Machine-learning estimates for possibly hypothetical materials:

According to ML-r2SCAN, TaCoIrRh in Pmmn has a bulk modulus K of 269 GPa. According to ML-r2SCAN, DyIrO in Pnma has a bulk modulus K of 174 GPa. At the ML-PBEsol level, Y16V21N40 in R-3m shows a bulk modulus K of 237 GPa. At the ML-r2SCAN level, Ge$_3$O$_{10}$Pb$_4$ in C2/c shows a bulk modulus K of 37.2 GPa. At the ML-r2SCAN level, FeGe53 in F-43m shows a bulk modulus K of 69 GPa. At the ML-r2SCAN level, Mg$_4$Pd$_8$Sc in I4/mmm shows a bulk modulus K of 120 GPa. At the ML-r2SCAN+rVV10 level, CuLuSrTe$_3$ in Cmcm shows a bulk modulus K of 43.8 GPa. At the ML-r2SCAN+rVV10 level, HgSe$_5$Sr$_4$ in I4/mmm shows a bulk modulus K of 47.2 GPa. At the ML-r2SCAN level, Mg$_3$Rh$_2$Zr in Amm2 shows a bulk modulus K of 92 GPa. At the ML-r2SCAN level, ErSc(BO₃)₂ in R-3, #148 shows a bulk modulus K of 166 GPa. At the ML-r2SCAN level, Ca2HfO4 in I4/mmm shows a bulk modulus K of 142 GPa. At the ML-r2SCAN level, Cr$_2$La in I4$_1$/amd shows a bulk modulus K of 47.9 GPa.